ZrLaGe₄ [Amm2] by ML-r²SCAN => bulk modulus B 88 GPa
RhCoMgSi [F4̄3m] by ML-r²SCAN => modulus of elasticity in shear 87 GPa
Zr4GeP3 [P63/mmc], (10-10) surface by ML-PBEsol => E_vac − EF 4.00 eV
amorphous Zr₀.₅₇Sc₀.₄₃O₁.₇₈ by ML-r2SCAN+rVV10 (remark: a learned potential made the glass) => density ρ 4.88 g/cm³